# Machine-learning estimates for known or invented materials (not calculations)

1. LiTbSe2 [R-3m]: ML-r²SCAN+rVV10 (remark: without LO-TO splitting) highest optical phonon frequency at Γ 246 1/cm
2. Ca3(PO4)2 [R-3m], Li on Ca's site: ML-DD-RSH-CAM (remark: further charges may be stable) (+1/0) CTL above the VBM 1.1 eV
3. Al9B6N4H4 [P3m1]: ML-r²SCAN estimated energy band gap 0.0 eV
4. La17MgInCoSn [P4/mmm]: ML-r²SCAN Drude plasma frequency 2.6 eV